Rough figures, taken from calculations and perturbed at random

When C on O's site next to C on O's site in alpha-Al2O3 (space group R-3c) is calculated with approximate HSE06 (remark: a level of C_O–C_O may be missing), the binding energy (positive if they attract) (between neutral defects) is 3.48 eV.